Machine-learning estimates, not calculations

PtSn(10-10)/YB4(100) stack by estimated r2SCAN+rVV10 -> work of interfacial separation 2.14 J/m^2
ZrTe3(10-1)/CaZrO3(100) stack by estimated r2SCAN+rVV10 (remark: this method failed a lab check: work of separation) -> work of interfacial separation 0.92 J/m^2
MoN(10-10)/LaSeF(10-10) stack by estimated r2SCAN+rVV10 (remark: this method failed a lab check: work of separation) -> work of interfacial separation 1.13 J/m^2
Fm-3m ScSb(100) on Fm-3m Th(100) by estimated r2SCAN+rVV10 -> work of interfacial separation 1.67 J/m^2
Ni(001) on top of Ta2O5(110) by estimated r2SCAN+rVV10 (remark: this method failed a lab check: a work of adhesion's change between two substrates) -> work of separation (WoS) 1.47 J/m^2
Pt(100)/GaSb(100) stack by estimated r2SCAN+rVV10 (remark: this method failed a lab check: work of separation) -> work of interfacial separation 3.63 J/m^2
P63/mmc Pt2Si3(0001) on R3m GeTe(11-20) by estimated r2SCAN+rVV10 (remark: this method failed a lab check: work of separation) -> work of interfacial separation 1.42 J/m^2
Pb(100)/Na2Se(110) stack by estimated r2SCAN+rVV10 (remark: this method failed a lab check: work of separation) -> work of interfacial separation 0.44 J/m^2
SrAu2O4(100)/CuInO2(01-12) stack by estimated r2SCAN+rVV10 -> work of interfacial separation 1.68 J/m^2
Sn(100)/BaZnOS(010) stack by estimated r2SCAN+rVV10 (remark: this method failed a lab check: work of separation) -> work of interfacial separation 0.47 J/m^2
P-6m2 TaN(10-10) on Fm-3m ThO2(111) by estimated r2SCAN+rVV10 (remark: this method failed a lab check: work of separation) -> work of interfacial separation 1 J/m^2
NiSi(001)/CeO2(111) stack by estimated r2SCAN+rVV10 (remark: this method failed a lab check: work of separation) -> work of interfacial separation 2.05 J/m^2
Ni3Si(100)/GaAs(100) stack by estimated r2SCAN+rVV10 (remark: this method failed a lab check: work of separation) -> work of interfacial separation 3.03 J/m^2
Pnma Ca2Si(001) on Pm-3m KMgF3(100) by estimated r2SCAN+rVV10 -> work of interfacial separation 0.79 J/m^2
PtTe(0001)/Lu2Si2O7(110) stack by estimated r2SCAN+rVV10 (remark: this method failed a lab check: work of separation) -> work of interfacial separation 0.47 J/m^2
IrO2(110)/NbP(101) stack by estimated r2SCAN+rVV10 -> work of interfacial separation 3.19 J/m^2
TiAl(101) on top of Mo2C(110) by estimated r2SCAN+rVV10 (remark: this method has passed no lab check, and failed one on pairs that react) -> work of separation (WoS) 3.87 J/m^2
V3B4(001)/Co2B(101) stack by estimated r2SCAN+rVV10 -> work of interfacial separation 4.82 J/m^2
Pd4Se(001)/CuSe2(010) stack by estimated r2SCAN+rVV10 -> work of interfacial separation 2.07 J/m^2
W2C(010)/Rh(111) stack by estimated r2SCAN+rVV10 -> work of interfacial separation 5.43 J/m^2
Ta(110)/hexagonal CdS(0001)B stack by estimated r2SCAN+rVV10 (remark: this method failed a lab check: work of separation) -> work of interfacial separation 3.15 J/m^2
Ag(111)/Y3TaO7(100) stack by estimated r2SCAN+rVV10 (remark: this method failed a lab check: work of separation) -> work of interfacial separation 0.66 J/m^2
Fm-3m Rh(111) on F-43m NiMnSb(100) by estimated r2SCAN+rVV10 -> work of interfacial separation 3.91 J/m^2
Na3As(0001)/hexagonal CdSe(0001)A stack by estimated r2SCAN+rVV10 -> work of interfacial separation 0.76 J/m^2
CaAg(010)/PbCl2(001) stack by estimated r2SCAN+rVV10 (remark: this method failed a lab check: work of separation) -> work of interfacial separation 1.01 J/m^2
SrBiO3(011)/CsCl(110) stack by estimated r2SCAN+rVV10 -> work of interfacial separation 0.4 J/m^2
Im-3m Na(110) on Pm-3n Mo3Ga(111) by estimated r2SCAN+rVV10 -> work of interfacial separation 1.54 J/m^2
TiAl(001)/TaN(10-10) [P-6m2] stack by estimated r2SCAN+rVV10 -> work of interfacial separation 5.37 J/m^2
TbZn(110)/MgS(100) stack by estimated r2SCAN+rVV10 (remark: this method failed a lab check: work of separation) -> work of interfacial separation 1 J/m^2
F-43m GaN(111)A on Fm-3m HfO2(111) by estimated r2SCAN+rVV10 -> work of interfacial separation 1.93 J/m^2
NiGe(001)/Nb2C(201) stack by estimated r2SCAN+rVV10 -> work of interfacial separation 3.68 J/m^2
Mg(0001) on top of corundum-structured Ga2O3(0001) by estimated r2SCAN+rVV10 (remark: this method failed a lab check: a work of adhesion's change between two substrates) -> work of separation (WoS) 1.86 J/m^2